Rough figures, taken from calculations and perturbed at random.

The approximate r2SCAN (VASP, on a learned potential's structure, cutoff ev: 450, mesh ang: 32) data give the E_seg per defect for the Cu Σ5(210) grain boundary with C at interstitial site 1 as -1.21 eV.
Result for the interface between crystalline Cr3V and a-ZrO2, interfacial oxygen 7 nm⁻² (remark: a learned potential made the glass), approximate DFT (r2SCAN) level, rigid work of separation: about 3.58 J/m².
Approximate DFT (r2SCAN) complex binding energy (Cu_Zn (q = 0) + Li_i (q = +1) → (Cu_Zn-Li_i) (q = +1), energy released on pairing) for Cu on Zn's site next to interstitial Li in wurtzite ZnO (P63mc): 0.02 eV.
Checked the approximate PBE0 (-1/-2) double acceptor level above the valence band for a B_Mg-Sc_Mg pair in MgO (Fm-3m) (remark: B_Mg–Sc_Mg(-2) has rearranged away from the named sites) and got 6.6 eV.
Checked the approximate PBE0 complex binding energy (Mg_B (q = -1) + S_N (q = +1) → (Mg_B-S_N) (q = 0), energy released on pairing) for a Mg_B-S_N pair in c-BN and got about -0.14 eV.
Approximate DFT (r2SCAN) puts the energy at the top of the highest solute-atom jump for V_O-mediated N_O diffusion in polar orthorhombic HfO2 (charge state +1) at 1.34 eV.
Method: approximate PBE0; property: (+2/0) transition level above the valence band; structure: a N_O-Ti_In pair in bixbyite In2O3 (Ia-3); value: about 2.3 eV.
The approximate hybrid DFT (HSE06) result for the complex binding energy (neutral defects, energy released on pairing) of interstitial H next to interstitial H in diamond cubic Si (Fd-3m) is 2.44 eV.
When the Cu Σ5(310) grain boundary with C at interstitial site 1 is treated with approximate DFT (r2SCAN), the E_seg per defect is about -0.58 eV.
Approximate DFT (r2SCAN) puts the rigid work of separation for the interface between crystalline NbWC2 and a-ZrO2, interfacial oxygen 2 nm⁻² (remark: a learned potential made the glass) at 2.8 J/m².
The predicted complex binding energy (neutral defects, energy released on pairing) for a Zn_Ga-Li_i pair in monoclinic Ga2O3, using approximate hybrid DFT (HSE06), is 4.3 eV.
Checked the approximate r2SCAN with HSE06 band edges Schottky barrier height for electrons for Mo3S4 on 6H-SiC(0001) (remark: this method failed its lab check) and got 0.44 eV.
Next is Ru diffusing interstitially in wurtzite GaN (charge state +2) (remark: At the highest saddle the closed shell isn't the lowest electronic state; If the spin changes on the way, to 2 unpaired electrons, the barrier in r2SCAN could be as low as 2.25 eV; If the spin changes on the way, to 2 unpaired electrons, the barrier in HSE06 could be as low as 2.46 eV), where approximate hybrid DFT (HSE06) puts the ΔE_m for migration in the (0 0 1) plane at about 2.9 eV.
